Learned estimates of DFT results (not calculations)

ML-r²SCAN+rVV10 with HSE06 band edges gives a L10 NbIr (101)/rhombohedral Bi4Te3 (10-11) stack (remark: this method failed a lab check) an electron barrier of 0.05 eV. ML-r²SCAN+D4 gives Ge1 Sb6 Sc15 Sn1 Te3 in #51 an estimated band gap of 0.00 eV. ML-r²SCAN with HSE06 band edges predicts that the P_Si defect in Ca3 O9 Si2 Zr1 in #14 (remark: further charges may be stable) has a transition level above valence band (+1/0) of 4.93 eV. ML-r²SCAN gives Zr5Nb3In4Mo3Rh18 in Cm a formation energy of -0.58 eV per atom.